Q: What does ML-r2SCAN+rVV10 with HSE06 band edges give for the Bi(01-12)–1L-BiOBr interface (remark: this method failed a lab check)?
A: The electron barrier is -0.34 eV.

Task: estimate the ML-r2SCAN+rVV10 with HSE06 band edges result for the NbSe$_2$–1L-Sb$_2$Te$_3$ interface (remark: this method failed a lab check).
Answer: electron barrier 0.55 eV

Task: estimate the ML-r2SCAN+rVV10 with HSE06 band edges result for the CuZn(110)–1L-PtSe$_2$ interface (remark: this method failed a lab check).
Answer: electron barrier 0.89 eV

Q: What does ML-r2SCAN+rVV10 with HSE06 band edges give for the TiS$_2$–1L-ZrNCl interface (remark: this method failed a lab check)?
A: The electron barrier is 1.37 eV.

Q: What does ML-r2SCAN+rVV10 with HSE06 band edges give for the TiN(100)–1L-α-In$_2$Se$_3$ (tetrahedral In down) interface (remark: this method failed a lab check)?
A: The electron barrier is -0.11 eV.

Task: estimate the ML-r2SCAN+rVV10 with HSE06 band edges result for the Ti(10-11)–1L-MoS$_2$ interface (remark: this method failed a lab check).
Answer: electron barrier 1.01 eV

Q: What does ML-r2SCAN+rVV10 with HSE06 band edges give for the HfN(100)–1L-HfS$_2$ interface (remark: this method failed a lab check)?
A: The electron barrier is 0.22 eV.

Q: What does ML-r2SCAN+rVV10 with HSE06 band edges give for the W(110)–1L-SnS interface (remark: this method failed a lab check)?
A: The electron barrier is 0.90 eV.

Q: What does ML-r2SCAN+rVV10 with HSE06 band edges give for the Pd(110)–1L-WSSe (Se side down) interface (remark: this method failed a lab check)?
A: The electron barrier is 1.23 eV.

Task: estimate the ML-r2SCAN+rVV10 with HSE06 band edges result for the Zr(0001)–1L-WSi$_2$N$_4$ interface (remark: this method failed a lab check).
Answer: electron barrier 0.41 eV

Q: What does ML-r2SCAN+rVV10 with HSE06 band edges give for the Ir(110)–1L-ZrNCl interface (remark: this method failed a lab check)?
A: The electron barrier is 0.12 eV.

Q: What does ML-r2SCAN+rVV10 with HSE06 band edges give for the Sb(01-12)–1L-MoSSe (Se side down) interface (remark: this method failed a lab check)?
A: The electron barrier is 0.71 eV.

Task: estimate the ML-r2SCAN+rVV10 with HSE06 band edges result for the Mg(10-10)–1L-arsenene interface (remark: this method failed a lab check).
Answer: electron barrier 0.50 eV

Q: What does ML-r2SCAN+rVV10 with HSE06 band edges give for monolayer PtTe2 on CoSi2(110) (remark: this method failed a lab check)?
A: The electron barrier is 0.89 eV.

Task: estimate the ML-r2SCAN+rVV10 with HSE06 band edges result for monolayer HfSe2 on Pt(111) (remark: this method failed a lab check).
Answer: electron barrier 0.49 eV

Task: estimate the ML-r2SCAN+rVV10 with HSE06 band edges result for monolayer Bi2Te3 on Pd(111) (remark: this method failed a lab check).
Answer: electron barrier -0.41 eV

Q: What does ML-r2SCAN+rVV10 with HSE06 band edges give for the Fe(100)–1L-ZrS$_3$ interface (remark: this method failed a lab check)?
A: The electron barrier is 0.17 eV.

Task: estimate the ML-r2SCAN+rVV10 with HSE06 band edges result for monolayer InSe on NbC(100) (remark: this method failed a lab check).
Answer: electron barrier -0.02 eV

Q: What does ML-r2SCAN+rVV10 with HSE06 band edges give for the PdTe$_2$–1L-MoSi$_2$N$_4$ interface (remark: this method failed a lab check)?
A: The electron barrier is 1.09 eV.

Q: What does ML-r2SCAN+rVV10 with HSE06 band edges give for the NiTe$_2$–1L-HfS$_2$ interface (remark: this method failed a lab check)?
A: The electron barrier is 0.28 eV.

Q: What does ML-r2SCAN+rVV10 with HSE06 band edges give for monolayer α-In2Se3 (octahedral In down) on Ru(10-10) (remark: this method failed a lab check)?
A: The electron barrier is -0.04 eV.

Q: What does ML-r2SCAN+rVV10 with HSE06 band edges give for the Pt$_3$Sn(111)–1L-PtS$_2$ interface (remark: this method failed a lab check)?
A: The electron barrier is 1.05 eV.

Q: What does ML-r2SCAN+rVV10 with HSE06 band edges give for the IrO$_2$(110)–1L-SnS interface (remark: this method failed a lab check)?
A: The electron barrier is 1.14 eV.

Q: What does ML-r2SCAN+rVV10 with HSE06 band edges give for the Sn(100)–1L-Bi$_2$Se$_3$ interface (remark: this method failed a lab check)?
A: The electron barrier is -0.78 eV.